Properties predicted by machine learning for materials that may not exist (not calculations)

We ran ML-r²SCAN with hybrid band edges on a-Ta0.6Ca0.4O1.9/4H-SiC (remark: a learned potential made the glass; this method failed a lab check) and found that its electron barrier height is 0.33 eV.
When a cobalt(0001) contact to 1L-GeSe is calculated with ML-r²SCAN+rVV10, the rigid work of separation is 2.50 J m⁻².
We ran ML-DD-RSH-CAM on a N dopant on a Se site in wurtz-stannite Cu2HgSiSe4 (remark: further charges may be stable) and found that its E(-1/0) - E_VBM is 0.72 eV.
We ran ML-r²SCAN, quasi-harmonic to first order on YHf2TiRu4 in R-3m and found that its r²SCAN orientation-averaged coefficient of linear thermal expansion at 300 K is 6.8 ppm/K.
We ran ML-r2SCAN meta-GGA on the (10-10) La4Te3Pd9Se16 surface in P6/mmm, no. 191 and found that its specific surface energy is 0.54 J m⁻².
When the (110) Sr2LaMg surface in Cmmm, no. 65 is calculated with ML-r2SCAN meta-GGA, the E_vac − E_F is 2.70 eV.
When amorphous indium hafnium zinc oxide (In0.69Hf0.16Zn0.15O1.505) is calculated with ML-r²SCAN+rVV10 (remark: a learned potential made the glass), the gravimetric density is 7.22 g cm⁻³.
We ran ML-r2SCAN meta-GGA on KCeSe4 in P4/nbm, no. 125 and found that its ion-clamped dielectric constant (r²SCAN) is 6.50.
We ran ML-r2SCAN meta-GGA on Pd9Te in P4/nmm, no. 129 and found that its free-carrier plasma frequency is 3.65 eV.
We ran ML-r²SCAN+rVV10 with HSE06 band edges on a corundum-type chromia(0001)/tetragonal copper aluminum disulfide (110) stack, coincidence cell 2 and found that its valence band offset E_v(Cr2O3) − E_v(CuAlS2) is -1.43 eV.
When Ag2AsOF5 in Imm2, no. 44 is calculated with ML-r2SCAN meta-GGA, the hole effective mass is 6.1 m_0.
When the InTe3 bilayer is calculated with ML-r²SCAN+rVV10 (remark: this method failed a lab check), the interfacial work of separation is 0.363 J m⁻².